Within an ML model of the study of a defect (r2SCAN, against HSE06's band edges), Y on Ta's site in La3TaO7 in Cmcm (remark: further charges may be stable) is found to have an energy of formation of the defect with the Fermi energy at the gap centre, in the growth limit that favours it of -0.77 eV.
Within ML-r2SCAN with HSE06 band edges, a H_i center in LaCuS2 in Pnma (at the allowed chemical potentials that minimize its formation energy) (remark: further charges may be stable) is found to have a formation energy (E_F = E_g/2) of 1.56 eV.
A C_N center in YWN3 in C2/c was studied in an ML model of the study of a defect (r2SCAN, against HSE06's band edges) (remark: further charges may be stable), where its energy of formation of the defect with the Fermi energy at the gap centre, in the growth limit that favours it equals 2.14 eV.
Within ML-r2SCAN with HSE06 band edges, a Nb_Cu center in cuprite Cu2O (at the allowed chemical potentials that minimize its formation energy) (remark: further charges may be stable) is found to have a formation energy (E_F = E_g/2) of 5.00 eV.